compound & symmetry & case & functional & remark & result \\
\hline
AlZn$_2$PSe$_2$ & Cmc2$_1$, no. 36 & - & ML-DFT-HSE06 & - & estimated E$_g$ 3.0 eV \\
Al$_7$GaLa$_8$O$_{24}$(100) surface & Pm$\bar{3}$m, no. 221 & - & ML-r2SCAN+rVV10 & - & ionization potential (IP) 5.1 eV \\
GaN & F$\bar{4}$3m, no. 216 & N$_\text{Ga}$ center & ML-DFT-HSE06 & further charges may be stable & trap level E$_t$ − E$_v$ (+1/0) 1.9 eV \\
Gd3NbO7 & Pnma & - & ML-DFT-r2SCAN & - & mean κ$_{lat}$ at room temperature with no phonon–isotope scattering (r2SCAN phonon BTE) 2.1 W/(m·K) \\
Ni$_3$B/GaN(10$\bar{1}$0) interface & - & - & ML-r2SCAN with HSE06 band edges & this method failed a lab check & n-type barrier height 1.0 eV \\
KRbCaCr2O8 & R-3m & O vacancy & ML-DD-RSH-CAM & further charges may be stable & trap level E$_t$ − E$_v$ (+1/0) 5.1 eV \\
amorphous Co-Fe-B-Nb (28 at.% Fe, 21 at.% B and 15 at.% Nb, balance Co) & - & - & ML-DFT-r2SCAN & a learned potential made the glass & ΔE$_{form}$ 0.0 eV per atom \\
WLi$_4$O$_5$ & P$\bar{1}$, no. 2 & - & ML-DFT-r2SCAN & - & static ε$_r$ 20 \\
Sn$_2$Te$_3$ & Pbca, no. 61 & - & ML-vdW-DF3-opt2 & - & estimated E$_g$ 0.0 eV \\
amorphous silicon lanthanum scandium aluminum oxide (Si$_{0.56}$La$_{0.28}$Sc$_{0.1}$Al$_{0.06}$O$_{1.78}$) & - & - & ML-DFT-r2SCAN & a learned potential made the glass & estimated band gap including tail states 4.5 eV \\
YPd8In2 & C2/m & (31-2) surface & ML-DFT-r2SCAN & - & surface energy σ 1.3 J/m^2 \\
Rb$_2$Te$_2$ & P$\bar{6}$2m, no. 189 & - & ML-r2SCAN+rVV10 & without LO-TO splitting & ω$_{max}$(Γ) 178 cm-1 \\
Ni$_3$B/6H-SiC(0001) interface & - & - & ML-r2SCAN with HSE06 band edges & this method failed a lab check & n-type barrier height 1.2 eV \\
Mo$_4$Ge$_3$Co$_{17}$ & P31m, no. 157 & - & ML-DFT-PBEsol & - & modulus of rigidity 117 GPa \\
MgSrF$_4$(041) surface & Cmc2$_1$, no. 36 & - & ML-r2SCAN+rVV10 & - & surface energy σ 0.8 J/m^2 \\
NaTi4N2O4 & P2/m & - & ML-DFT-r2SCAN & - & modulus of rigidity 83 GPa \\
radium tin fluoride RaSnF₆ & F4̄3m & (331) slab & ML-DFT-r2SCAN & - & surface energy σ 0.3 J/m^2 \\
Sr4TaNbAlGaO12 & P-1 & at 300 K & ML-DFT-r2SCAN & - & monoisotopic lattice thermal conductivity 4 W/(m·K) \\
Pt$_{12}$Mo$_2$GaTi$_7$Zr$_2$ & Cmce, no. 64 & - & ML-DFT-r2SCAN & - & estimated E$_g$ 0.0 eV \\
GdMnTi4 & Cmcm & (100) surface & ML-DFT-r2SCAN & - & WF 3.3 eV \\
ZrZnBi$_2$O$_6$ & P2$_1$, no. 4 & - & ML-DFT-r2SCAN & - & electron effective mass 0.8 m_0 \\
Nb$_6$Mg$_2$SrO$_{18}$ & C2/c, no. 15 & - & ML-DFT-r2SCAN & - & bulk modulus B 126 GPa \\
Au$_3$Mo gate on a-Al$_2$O$_3$ & - & - & ML-DFT-r2SCAN & a learned potential made the glass & unrelaxed work of adhesion 0.7 J/m^2 \\
amorphous Ta74Hf14Ti12 oxide & - & - & ML-r2SCAN+rVV10 & a learned potential made the glass & mass density (ρ) 7.4 g/cm³ \\